Machine-learning estimates, not calculations

## Ca<sub>4</sub>Al<sub>6</sub>O<sub>13</sub>(100) on SnO(001)
ML-r2SCAN+rVV10 results
separation work: 0.31 J m-2

## Pm-3m ZrRh3(110) on Cmcm SnSe(010)
ML-r2SCAN+rVV10 results
remark: this method failed a lab check: work of separation
separation work: 2.45 J m-2

## CuAu(001) on monoclinic Al<sub>2</sub>O<sub>3</sub>(100)
ML-r2SCAN+rVV10 results
remark: this method failed a lab check: work of separation
separation work: 1.11 J m-2

## HfMo<sub>2</sub>(110) on Ti<sub>2</sub>O(01-11)
ML-r2SCAN+rVV10 results
separation work: 3.5 J m-2

## CoGa<sub>3</sub>(001) on TiAl<sub>3</sub>(001)
ML-r2SCAN+rVV10 results
separation work: 3.59 J m-2

## IrGe<sub>4</sub>(10-11) on YH<sub>2</sub>(111)
ML-r2SCAN+rVV10 results
separation work: 1.87 J m-2

## ThIr<sub>5</sub>(11-21) on Cs(110)
ML-r2SCAN+rVV10 results
separation work: 1.29 J m-2

## Nb<sub>2</sub>AlC(0001) on TlInSe<sub>2</sub>(100)
ML-r2SCAN+rVV10 results
remark: this method failed a lab check: work of separation
separation work: 2.38 J m-2

## Pd<sub>7</sub>Se<sub>4</sub>(100) on Pt<sub>2</sub>Si(112)
ML-r2SCAN+rVV10 results
separation work: 2.42 J m-2

## PaN(100) on KCl(100)
ML-r2SCAN+rVV10 results
remark: this method failed a lab check: work of separation
separation work: 0.38 J m-2

## C2221 Y3TaO7(110) on Fm-3m Li2Se(111)
ML-r2SCAN+rVV10 results
separation work: 0.98 J m-2

## CuPd(110) on LaInO3(010) (orthorhombic perovskite structure)
ML-r2SCAN+rVV10 results
remark: this method failed a lab check: a work of adhesion's change between two substrates
ideal work of separation (W<sub>sep</sub>): 1.95 J m-2